Compound; Functional; Interface energy E_int [J m⁻²]
TiCu/diamond(110) stack; ML-DFT-r2SCAN; 2.37
Sn4As3 on ZnO(0001); ML-DFT-r2SCAN; 0.88
ScSb/Si(110) stack; ML-DFT-r2SCAN; 0.93
ScNiGa2/F-terminated diamond(110) stack; ML-DFT-r2SCAN; -3.99